# Estimates from a network trained on simulations (not simulated directly)

With ML-r2SCAN+rVV10, we obtain for cesium rubidium scandium sulfide (CsRbSc2S4) (P-6m2) a hole effective mass mh* in the (001) plane of 0.73 mₑ.
Calculations on MgAl2 intermetallic (Fd-3m) with ML-DFT-r2SCAN yield a K/μ of 2.06.